Surrogate-model predictions for materials that may not exist (not simulated directly):

ML-r2SCAN run on triclinic ordered SrSi0.5Sn0.5O3 (#2), (1-10) surface plane finished: ionization potential = 5.4 eV
ML-r²SCAN+rVV10 run on cubic TbRhTe (#216), (110) surface plane (remark: 4f levels left out) finished: ionization potential = 3.4 eV
ML-r2SCAN run on crystalline Rh3Hf on a-Al2O3, with 2 O/nm² at the interface (remark: a learned potential made the glass) finished: unrelaxed work of separation = 2.9 J/m²
ML-r2SCAN run on hexagonal NiSbTe8AsIr (#194), (20-23) surface plane finished: surface energy = 0.3 J/m²
ML-r2SCAN run on rhombohedral SrPt3 (#166) finished: shear modulus = 59 GPa
ML-r²SCAN+rVV10 with HSE06 band edges run on BN(0001) (P6_3/mmc) covered by Ca(100) (Fm-3m) (remark: this method failed a lab check) finished: electron barrier = 0.8 eV
ML-r²SCAN on a learned potential's paths run on ZrP12 (P-3), P migration by the vacancy mechanism, path: the easiest finished: migration barrier = 0.7 eV
ML-r2SCAN run on Lu4SrB13 (P4/mnc) finished: plasma frequency = 2.4 eV
ML-r2SCAN run on triclinic V4ScCo5 (#2) finished: plasma frequency = 2.4 eV
ML-r2SCAN run on monoclinic GaMoO4 (#12), temperature: 300 finished: mean lattice thermal conductivity with one isotope of each element at 300 K by the Boltzmann equation in r2SCAN = 14 W/(m K)
ML-r2SCAN run on monoclinic CaBi2O2 (#14) finished: energy of formation = -1.7 eV per atom
ML-r²SCAN+rVV10 with HSE06 band edges run on Ru(0001) on HfGeO4(001) (scheelite structure) finished: electron barrier = 2.2 eV
ML-r²SCAN+U run on monoclinic Li2CoO3 (#12), evaluated at temperature T = 300 K finished: isotopically pure lattice thermal conductivity = 12 W/(m K)
ML-r²SCAN+rVV10 run on orthorhombic BaAg2GeTe2S2 (#42) finished: energy of formation = -0.7 eV per atom
ML-r²SCAN+rVV10 run on Cu3VS4(110) (P-43m) deposited on Al2O3(01-12) (R-3c) (remark: this method failed a lab check) finished: work of separation = 0.8 J/m²
ML-r²SCAN+rVV10 run on Fm-3m Xe(111) on P63mc ZnO(11-20) (remark: this method failed a lab check) finished: work of separation = 0.2 J/m²